# Values estimated by a neural network for materials that may not exist (not calculations)

Within ML-r2SCAN, Be2BAsSe2 [Cmc21] (temperature: 300) is found to have a lattice contribution to the thermal conductivity at room temperature (directional average, single isotope per element, r2SCAN + BTE) of 90 W/m-K. YTa2MoO6 [Cmcm] (temperature: 300) was studied in ML-r2SCAN, where its lattice contribution to the thermal conductivity at room temperature (directional average, single isotope per element, r2SCAN + BTE) equals 15 W/m-K. Within ML-r2SCAN, Zn2Be3O3Te2 [Cmm2] (T/K = 300) is found to have a kL (no isotope scattering) of 11 W/m-K. Within ML-r2SCAN+rVV10, ordered Mg0.25Hg0.75Te [P-4m2] (T/K = 300) is found to have a kL (no isotope scattering) of 0.5 W/m-K.